| compound | symmetry | method | resistivity times mean free path [×10⁻¹⁶ Ω m²] |
|---|---|---|---|
| Ti2AuGa2 | P4/mbm | ML-r²SCAN | 30.9 |
| Ba8CuIn2 | C2/m | ML-r²SCAN | 62.2 |
| Al9Si3Ir2Pt4 | I4/mcm | ML-r²SCAN | 23.9 |
| Mg2Nb5Cd3Ga12Sn18 | P4/mmm | ML-r²SCAN | 24.6 |